Values estimated by a neural network for materials that may not exist (not simulated directly):

Fm-3m KI(110) on I4mm BaSrTi2O6(110) [perovskite (100)] by ML-r²SCAN+rVV10 with HSE06 band edges -> band offset VBM(KI) − VBM(BaSrTi$_2$O$_6$) 1.47 eV